Surrogate-model predictions

AgGaTe2(103) with a Hf3AlN(001) overlayer | ML-r2SCAN+rVV10 (remark: this method failed a lab check: work of separation) | W_sep 2.11 J m⁻²
YB4(100) with a ZrSi2(021) overlayer | ML-r2SCAN+rVV10 | W_sep 2.03 J m⁻²